Output of a DFT surrogate:

CaMg3SnBi2N14 (Pnma) by ML-DFT (r2SCAN) -> transverse sound speed 3.12 km/s